However they are worded, all statements below give machine-learned estimates of the named method's results, not calculations or measurements. Some random noise has been added.

For the neutral-state binding energy of the nearest-neighbour pair of a single B interstitial and a single Ag interstitial in Si, ML-estimated HSE06 yields 1.3 eV.
For the relaxed work of separation for an interface holding Ti at a dose of 1.3e15 cm^-2 between Sn(100) and TaC(001) (rock salt structure) (remark: this method has passed no lab check, and failed one on pairs that react), the ML-estimated r2SCAN+rVV10 value is 3.3 J/m².
ML-estimated r2SCAN puts the segregation energy per dopant atom for the Cl interstitial placed at the Hf5Ge3-on-SiGe(110) interface (remark: an idealized interface) at -2.48 eV.
For the trap binding energy (last interstitial only, all species neutral, positive if trapped) for a monovacancy with four Zn substituted in its first shell in germanium with one Au atom in an interstitial position attached, the ML-estimated HSE06 value is 4.1 eV.
Checked the ML-estimated HSE06 neutral complex binding energy for In at a site normally held by Si paired with a single Ru interstitial at nearest-neighbour distance in Si2N2O and got about 4.89 eV.
